# Approximate values from a learned model (not first-principles results)

ML-r2SCAN meta-GGA run on TaSi–a-Al2O3 interface (remark: a learned potential made the glass) finished: rigid work of separation = 1.37 J m-2
ML-r2SCAN meta-GGA run on crystalline AlCr–a-ZrO2 interface (remark: a learned potential made the glass) finished: rigid work of separation = 2.66 J m-2
ML-r2SCAN meta-GGA run on crystalline LaN–a-HfSiO4 interface (remark: a learned potential made the glass) finished: rigid work of separation = 1.85 J m-2
ML-r2SCAN meta-GGA run on largely disordered Ru3Re–a-Al2O3 interface (remark: a learned potential made the glass) finished: rigid work of separation = 1.67 J m-2
ML-r2SCAN meta-GGA run on SbZr–a-ZrO2 interface (remark: a learned potential made the glass) finished: rigid work of separation = 1.77 J m-2
ML-r2SCAN meta-GGA run on crystalline Hf3YC4 on amorphous HfO2 with 4.5 O/nm² between them (remark: a learned potential made the glass) finished: rigid work of separation = 3.61 J m-2
ML-r2SCAN meta-GGA run on Nb3Cr–a-HfO2 interface, interfacial oxygen 7 nm⁻² (remark: a learned potential made the glass) finished: rigid work of separation = 3.07 J m-2
ML-r2SCAN meta-GGA run on largely disordered CdPt–a-HfO2 interface (remark: a learned potential made the glass) finished: rigid work of separation = 1.41 J m-2